Machine-learning estimates, not calculations

[surrogate r2SCAN+rVV10] rock-salt KF(100) on top of half-Heusler NbFeSb(100): work of separation = 0.57 J/m^2
[surrogate r2SCAN+rVV10] cubic LaPt2(100) on top of tetragonal NbAs(001): work of separation = 3.35 J/m^2
[surrogate r2SCAN+rVV10] F-43m InSb(111)A on R-3 CaSnO3(0001): work of separation = 0.73 J/m^2
[surrogate r2SCAN+rVV10] Fd-3m HfMo2(110) on P6/mmm ThNi2(10-10): work of separation = 4.92 J/m^2
[surrogate r2SCAN+rVV10] I4/mmm In(101) on R-3m Ge4As2Te7(0001) (remark: this method failed a lab check: work of separation): work of separation = 0.51 J/m^2
[surrogate r2SCAN+rVV10] tetragonal V3B2(100) on top of orthorhombic Sb2Se3(100) (remark: this method failed a lab check: work of separation): work of separation = 2.74 J/m^2
[surrogate r2SCAN+rVV10] tetragonal Ta2Si(211) on top of tetragonal TiAl(001): work of separation = 4.75 J/m^2
[surrogate r2SCAN+rVV10] cubic TiIr3(111) on top of tetragonal Sn(110): work of separation = 3.09 J/m^2